Estimated by a model fitted to DFT

- ferroelectric orthorhombic HfO2, extra Cu atom between lattice sites next to Ti on the Hf sublattice: ML-HSE06 binding energy of the 0 complex 0.74 eV
- 4H-SiC, complex of substitutional Cr on the Si sublattice and an O atom occupying a C site: ML-HSE06 binding energy (positive if they attract) (between neutral defects) 2.08 eV
- theta-Al2O3 (C2/m), Li at a site normally held by Al in the first coordination shell of one Ga atom in place of a host O atom: ML-HSE06 (remark: shallow levels aren't counted) (+2/+1) level measured from the valence band maximum 2.24 eV
- wurtzite GaN, tantalum substituting for gallium paired with a vacant nitrogen site: ML-HSE06 binding energy (positive if they attract) (between neutral defects) 2.11 eV